Formula & Theory & Remark & Ec − EF at the interface [eV] \\
\hline
Fm-3m Pt (111) contact to R-3c TeO3 (12-32) & ML-r²SCAN+rVV10 with HSE06 band edges & this method failed a lab check & 0.2 \\
Fd-3m ZrW2(100) on Imma Zn2SnO4(100) [spinel (110)] & ML-r²SCAN+rVV10 with HSE06 band edges & this method failed a lab check & -0.1 \\
Cmcm ZrSi2 (010) contact to I4/mcm Ba3TiS5 (001) & ML-r²SCAN+rVV10 with HSE06 band edges & this method failed a lab check & 0.5 \\
Fm-3m Al(100) on C2/c LiTa3O8(110) & ML-r²SCAN+rVV10 with HSE06 band edges & this method failed a lab check & 0.2 \\
P-6m2 MoP (0001) contact to I4/mmm Ca4As2O (001) & ML-r²SCAN+rVV10 with HSE06 band edges & this method failed a lab check & 0.1 \\
Fm-3m Rh(110) on R3m BaTiO3(11-20) & ML-r²SCAN+rVV10 with HSE06 band edges & this method failed a lab check & 0.6 \\
Fm-3m Al(100) on C2/m CuNbO3(110) & ML-r²SCAN+rVV10 with HSE06 band edges & this method failed a lab check & 0.3 \\
Pnma IrGe(101) on R-3c AlF3(01-12) & ML-r²SCAN+rVV10 with HSE06 band edges & this method failed a lab check & 2.4 \\